Estimated by a model fitted to DFT

Q: What does ML-predicted r²SCAN+rVV10 give for a hexagonal close-packed Lu(0001)/cubic BaZrO3(100) junction (remark: this method failed a lab check: work of separation)?
A: The work of separation is 1.93 J/m².

Task: estimate the ML-predicted r²SCAN+rVV10 result for P6/mmm AlB2(0001) on Pm-3m TbZn(111).
Answer: work of separation 3.49 J/m²

Task: estimate the ML-predicted r²SCAN+rVV10 result for Au(001) on FeB-type TiB(101) (remark: this method has passed no lab check, and failed one on pairs that react).
Answer: work of separation 3.12 J/m²

Q: What does ML-predicted r²SCAN+rVV10 give for an orthorhombic Sc2Se3(001)/cubic ZnTe(110) junction?
A: The work of separation is 0.31 J/m².

Q: What does ML-predicted r²SCAN+rVV10 give for a full-Heusler Co2MnGe(110)/cubic Ir(110) junction?
A: The work of separation is 5.09 J/m².

Q: What does ML-predicted r²SCAN+rVV10 give for a rhombohedral NaRhO2(10-14)/cubic HfPdSn(100) junction?
A: The work of separation is 1.93 J/m².

Task: estimate the ML-predicted r²SCAN+rVV10 result for an inverse perovskite Ti3InN(100)/cubic HoTe(100) junction.
Answer: work of separation 2.19 J/m²

Task: estimate the ML-predicted r²SCAN+rVV10 result for a cubic YSb(100)/orthorhombic NbB(111) junction.
Answer: work of separation 2.32 J/m²

Task: estimate the ML-predicted r²SCAN+rVV10 result for Pb(001) on Ca-ended CaSnO3(010) (orthorhombic perovskite structure) (remark: this method failed a lab check: a work of adhesion's change between two substrates).
Answer: work of separation 0.45 J/m²

Task: estimate the ML-predicted r²SCAN+rVV10 result for a tetragonal Nb5Ge3(110)/cubic Ir(110) junction.
Answer: work of separation 5.48 J/m²

Q: What does ML-predicted r²SCAN+rVV10 give for Fm-3m LaMg3(111) on Fm-3m NiSi2(111)?
A: The work of separation is 2.46 J/m².

Q: What does ML-predicted r²SCAN+rVV10 give for Os(0001) on rock salt-type LiF(001) (remark: this method failed a lab check: a work of adhesion's change between two substrates)?
A: The work of separation is 0.51 J/m².

Q: What does ML-predicted r²SCAN+rVV10 give for a tetragonal CuInSe2(110)/cubic NaBr(110) junction?
A: The work of separation is 0.56 J/m².

Q: What does ML-predicted r²SCAN+rVV10 give for a cubic TmAu(100)/tetragonal Ba4As2O(001) junction (remark: this method failed a lab check: work of separation)?
A: The work of separation is 1.27 J/m².

Task: estimate the ML-predicted r²SCAN+rVV10 result for a rhombohedral Ni3S2(01-12)/orthorhombic Ir2Si(100) junction.
Answer: work of separation 3.36 J/m²

Task: estimate the ML-predicted r²SCAN+rVV10 result for an α-Tl(10-11)/tetragonal FePt(001) junction.
Answer: work of separation 2.4 J/m²

Q: What does ML-predicted r²SCAN+rVV10 give for Pm-3n V3Sb(110) on R-3m B(11-20) (remark: this method failed a lab check: work of separation)?
A: The work of separation is 5.22 J/m².

Task: estimate the ML-predicted r²SCAN+rVV10 result for a cubic Pd16S7(110)/cubic Laves phase YRh2(110) junction.
Answer: work of separation 3.44 J/m²

Task: estimate the ML-predicted r²SCAN+rVV10 result for a face-centered cubic Al(111)/tetragonal BiOI(001) junction (remark: this method failed a lab check: work of separation).
Answer: work of separation 0.33 J/m²

Q: What does ML-predicted r²SCAN+rVV10 give for P42/mnm MoO2(001) on Fm-3m Cs2TeBr6(100) (remark: this method failed a lab check: work of separation)?
A: The work of separation is 0.4 J/m².

Q: What does ML-predicted r²SCAN+rVV10 give for a cubic YMg(110)/oP10-CrB4(101) junction?
A: The work of separation is 2.98 J/m².

Q: What does ML-predicted r²SCAN+rVV10 give for an orthorhombic Rh2S3(100)/cubic SnF3(100) junction?
A: The work of separation is 0.51 J/m².

Q: What does ML-predicted r²SCAN+rVV10 give for a hexagonal YCu5(10-10)/orthorhombic HfSi2(010) junction?
A: The work of separation is 3.35 J/m².

Q: What does ML-predicted r²SCAN+rVV10 give for a rutile-type RuO2(100)/orthorhombic K2Se3(100) junction (remark: this method failed a lab check: work of separation)?
A: The work of separation is 1.03 J/m².